Estimates from a network trained on simulations.

[ML-r²SCAN+U+rVV10] RbHg2ScF8 (space group C2/m): me* = 0.7 mₑ
[ML-r²SCAN+rVV10] Sr2Bi2S5 (space group C2/m): me* = 0.4 mₑ